crystal	space group	case	theory	mean of the two principal surface stresses (tension positive) [N/m]
ScLa3	Cmmm	(010) surface	ML-r2SCAN meta-GGA	0.55